Estimated by a model fitted to DFT

ML-estimated r2SCAN+rVV10 gives Au (100) on top of TcP3 (100) (remark: this method failed a lab check: work of separation) a W_sep of 2 J m⁻². ML-estimated r2SCAN+rVV10 predicts that NiSi (001) on top of TbZn (100) has a W_sep of 3.5 J m⁻². ML-estimated r2SCAN+rVV10 gives V3Sb (100) on top of tetragonal ZrO2 (001) (remark: this method failed a lab check: work of separation) a W_sep of 2.2 J m⁻². ML-estimated r2SCAN+rVV10 predicts that Al-ended Ti2AlN (0001) covered by Rh (111) (remark: this method has passed no lab check, and failed one on pairs that react) has a W_sep of 4.9 J m⁻². ML-estimated r2SCAN+rVV10 gives P-3m1 PtSe2(0001) on Pm-3m MgAu(110) a W_sep of 0.8 J m⁻². ML-estimated r2SCAN+rVV10 gives Sb2S3 (100) on top of Bi2In4S9 (001) a W_sep of 0.5 J m⁻². ML-estimated r2SCAN+rVV10 predicts that SnTe (100) on top of ZnSb2O6 (100) has a W_sep of 0.9 J m⁻². ML-estimated r2SCAN+rVV10 gives Ti5Si3 (10-11) on top of AgInSe2 (101) (remark: this method failed a lab check: work of separation) a W_sep of 2.6 J m⁻². ML-estimated r2SCAN+rVV10 predicts that Cu6Sn5 (001) on top of TbHg (100) has a W_sep of 2.7 J m⁻². ML-estimated r2SCAN+rVV10 predicts that LaZn5 (10-10) on top of NbIr (100) has a W_sep of 3.7 J m⁻². ML-estimated r2SCAN+rVV10 gives LiGa (110) on top of WTe2 (001) a W_sep of 0.6 J m⁻². ML-estimated r2SCAN+rVV10 gives Co2MnSi (110) on top of TlCl (100) (remark: this method failed a lab check: work of separation) a W_sep of 0.6 J m⁻².